Surrogate-model predictions for materials that may not exist (not calculations):

non-crystalline (HfO2)0.626(MgO)0.349(Li2O)0.026 by ML-r²SCAN with HSE06's shift (remark: a learned potential made the glass; this method failed a lab check) => predicted Tauc gap 5.60 eV